Machine-learning estimates, not calculations

Calculations on Ba3SiO5 (110) [I4/mcm] on K2Se3 (010) [Cmc2_1] with estimated r2SCAN+rVV10 yield a separation work of 0.92 J m-2.
With estimated r2SCAN+rVV10, we obtain for CuAu (101) [P4/mmm] on IrGe4 (10-11) [P3_121] a separation work of 1.97 J m-2.
Calculations on K2Te (111) [Fm-3m] on Ba2ZrS4 (001) [I4/mmm] with estimated r2SCAN+rVV10 yield a separation work of 0.36 J m-2.
With estimated r2SCAN+rVV10, we obtain for Ni3N (0001) [P6_322] on BN (0001) [P6_3/mmc] (remark: this method failed a lab check: work of separation) a separation work of 0.39 J m-2.